Estimates from a network trained on simulations for real and hypothetical materials:

ML-r2SCAN and r2SCAN+rVV10 predicts that ZnIn4P4Te (R3m) has an εs of 13.

ML-r2SCAN predicts that the potassium sodium thorium oxide K₃NaTh₂O₆ (No. 15) has an εs of 15.

ML-r2SCAN gives NaAsSe₂ (No. 15) an εs of 12.

ML-r2SCAN predicts that the francium neptunium fluoride Fr₂NpF₆ (No. 164) has an εs of 8.

ML-r2SCAN and r2SCAN+rVV10 gives Y₄Te₂SeS₄ (No. 12) an εs of 16.

ML-r2SCAN+rVV10 and HSE06 gives C₁₃H₁₄Sb₂BeBr₂ (No. 44) an εs of 4.5.

ML-r2SCAN gives the strontium aluminum carbide SrAl₂C₂ (No. 62) an εs of 20.

ML-r2SCAN predicts that CsRb₂KV₂O₇ (No. 12) has an εs of 8.

ML-r2SCAN and r2SCAN+rVV10 gives MnSc₂Se₂S₂ (No. 74) an εs of 19.

ML-r2SCAN gives In₆O₃(PO₄)₄ (No. 5) an εs of 12.

ML-r2SCAN predicts that V16CSe15 (Fmm2) has an εs of 15.

ML-r2SCAN+rVV10 gives BiAlTeSe₂ (No. 29) an εs of 21.

ML-r2SCANh predicts that MgCu3Si3Ge3P11 (Cc) has an εs of 13.

ML-r2SCAN and r2SCAN+rVV10 predicts that AlB₁₅As₈P₈ (No. 5) has an εs of 10.

ML-r2SCAN gives Li4BiGaO6 (C2) an εs of 18.

ML-r2SCAN+U and HSE06 gives Cu₂Si₆Pd₆S₃O₃₃ (No. 1) an εs of 6.5.